Estimates for ideal, clean interfaces

Compound  Method  Separation work [J/m2]
NbRh3(110) covered by B13C2(0001)  surrogate r²SCAN+rVV10  4.35
BiCuS2(100) covered by rhombohedral InSe(0001)  surrogate r²SCAN+rVV10  0.3